Machine-learning estimates, not calculations

According to ML-predicted r2SCAN+rVV10, orthorhombic IrSi(011) with an orthorhombic Y₃Ge₄(001) overlayer has a work of separation per unit area of 2.78 J/m2.